Q: What does ML-r²SCAN+rVV10 give for a Bi(0001)/W5Si3-type W$_5$Si$_3$(101) stack (remark: this method failed a lab check)?
A: The work of separation is 1.45 J/m².

Task: estimate the ML-r²SCAN+rVV10 result for an Al(001)/Ti-terminated Mn5Si3-type Ti$_5$Si$_3$(0001) stack (remark: this method failed a lab check).
Answer: work of separation 2.85 J/m²

Q: What does ML-r²SCAN+rVV10 give for a RuAl(110)/wurtzite-type ZnO(10$\bar{1}$0) stack (remark: this method failed a lab check)?
A: The work of separation is 1.92 J/m².

Q: What does ML-r²SCAN+rVV10 give for Sc(0001) on TiB(101) (FeB structure) (remark: this method failed a lab check)?
A: The work of separation is 3.87 J/m².

Task: estimate the ML-r²SCAN+rVV10 result for Na(110) on NbSi2(11−21) (C40 structure) (remark: this method failed a lab check).
Answer: work of separation 1.16 J/m²

Task: estimate the ML-r²SCAN+rVV10 result for Os(0001) on BaF2(111) (fluorite structure) (remark: this method failed a lab check).
Answer: work of separation 0.59 J/m²

Q: What does ML-r²SCAN+rVV10 give for a CuPd(110)/anti-rutile-type Ti$_2$N(111) stack (remark: this method failed a lab check)?
A: The work of separation is 3.32 J/m².

Q: What does ML-r²SCAN+rVV10 give for a W(110)/ruthenium diboride-type RuB$_2$(110) stack (remark: this method failed a lab check)?
A: The work of separation is 5.14 J/m².

Task: estimate the ML-r²SCAN+rVV10 result for a CuPd(110)/TiO2-terminated cubic perovskite-type SrTiO$_3$(001) stack (remark: this method failed a lab check).
Answer: work of separation 1.35 J/m²

Q: What does ML-r²SCAN+rVV10 give for Pb(111) on TiN(110) (rock salt structure) (remark: this method failed a lab check)?
A: The work of separation is 1.65 J/m².

Q: What does ML-r²SCAN+rVV10 give for a V(110)/rock salt-type NbC(110) stack (remark: this method failed a lab check)?
A: The work of separation is 5.51 J/m².

Q: What does ML-r²SCAN+rVV10 give for a Cu(111)/TiAl-terminated antiperovskite-type Ti$_3$AlC(111) stack (remark: this method failed a lab check)?
A: The work of separation is 4.02 J/m².

Task: estimate the ML-r²SCAN+rVV10 result for a Rh(001)/spinel-type ZnGa$_2$O$_4$(001) stack (remark: this method failed a lab check).
Answer: work of separation 1.59 J/m²

Task: estimate the ML-r²SCAN+rVV10 result for Ru(0001) on MgB2(10−11) (aluminium diboride structure) (remark: this method failed a lab check).
Answer: work of separation 3.87 J/m²

Q: What does ML-r²SCAN+rVV10 give for an Os(0001)/Hf-terminated aluminium diboride-type HfB$_2$(0001) stack (remark: this method failed a lab check)?
A: The work of separation is 5.93 J/m².

Task: estimate the ML-r²SCAN+rVV10 result for NiAl(110) on PdCoO2(01−12) (delafossite structure) (remark: this method failed a lab check).
Answer: work of separation 2.38 J/m²